Surrogate-model predictions (not simulated directly).

We ran ML-r2SCAN on hexagonal Sr2LaSi6(30-31) (P6/mmm, #191) and found that its γ_surf is 0.6 J/m².